These calculated values have been blurred a little, so none is exact

When Li at the Zn position in IGZO (space group P2/m, #10) (ordered alloy structure) is calculated with approximate hybrid DFT (HSE06), the (+/0) CTL above the VBM is -0.46 eV. When Zn at the Al position complexed with Zn at the Al position in aluminum nitride is calculated with approximate hybrid DFT (HSE06), the (-/2-) CTL above the VBM is 2.04 eV. We ran approximate hybrid DFT (HSE06) on Ar_i diffusion in zinc-blende boron nitride (space group F-43m, #216) (neutral charge state) and found that its migration barrier for 3D diffusion is 0.63 eV. When B at the C position complexed with interstitial C in 4H-silicon carbide is calculated with approximate hybrid DFT (HSE06) (remark: B_C–C_i(+1) has rearranged away from the named sites), the (+/-) CTL above the VBM is 2.81 eV. When Ge at the Si position complexed with Mg at the Si position in β-silicon nitride (space group P63/m, #176) is calculated with approximate hybrid DFT (HSE06) (remark: Ge_Si–Mg_Si(-4) has rearranged away from the named sites; some electrons of Ge_Si–Mg_Si(-4) may be the host's own; Ge_Si–Mg_Si(-4) may not be converged), the association energy (positive if bound) for (Ge_Si-Mg_Si)^4- formed from Ge_Si^2- + Mg_Si^2- is -1.47 eV. We ran approximate hybrid DFT (HSE06) on C on O's site next to W on Hf's site in HfZrO4 (space group Pc) (an ordered alloy) (remark: the host may rearrange around C_O–W_Hf(+8); C_O–W_Hf(+8) may not be converged; the host may rearrange around C_O(+6); C_O(+6) may not be converged) and found that its association energy (positive if bound) for (C_O-W_Hf)^8+ formed from C_O^6+ + W_Hf^2+ is -1.25 eV. We ran approximate hybrid DFT (HSE06) on N at the O position complexed with Zn at the Ga position in β-gallium oxide (space group C2/m, #12) (remark: the host may rearrange around N_O–Zn_Ga(+4)) and found that its association energy (positive if bound) for (N_O-Zn_Ga)^4+ formed from N_O^4+ + Zn_Ga^0 is 1.22 eV. When Li at the Ga position complexed with Si at the Ga position in gallium nitride is calculated with approximate hybrid DFT (HSE06), the (+/0) CTL below the CBM is 3.55 eV. When Ge at the La position complexed with interstitial O in hexagonal lanthanum oxide is calculated with approximate hybrid DFT (HSE06) (remark: the host may rearrange around Ge_La–O_i(-3)), the association energy (positive if bound) for (Ge_La-O_i)^3- formed from Ge_La^- + O_i^2- is 0.61 eV. When vanadium migration by the interstitial mechanism in MoS2 (space group P63/mmc) (bulk 2H, charge +2, unpaired electrons: 3) is calculated with approximate hybrid DFT (HSE06) (remark: r2SCAN's barrier changed by -0.14 eV from the smaller supercell to the larger, so it may not be converged in the cell's size), the Em in the (0 0 1) plane is 1.22 eV. We ran approximate hybrid DFT (HSE06) on O at the Se position complexed with Ta at the W position in 2H-tungsten diselenide (space group P63/mmc, #194) and found that its (0/-) CTL above the VBM is 0.56 eV. When Mg at the Hf position complexed with Y at the Hf position in baddeleyite-type hafnium oxide is calculated with approximate hybrid DFT (HSE06), the association energy (positive if bound) for neutral defects is 0.71 eV.